{"compound": "(0001)-oriented hexagonal HfRe2 surface", "space_group": "#194", "method": "ML-r2SCAN", "surface formation energy [J/m²]": 3.18}
{"compound": "(01-15)-oriented rhombohedral GeLi2O6Te surface", "space_group": "#146", "method": "ML-r2SCAN", "surface formation energy [J/m²]": 1.14}